Estimates, from a fitted model

The ML-estimated ionization energy IE of CeGe2SeO3 is close to 5.50 electronvolts. IIRC the ML-estimated ionization energy of Na0.97K0.03Cl is around 8.17 electron volts.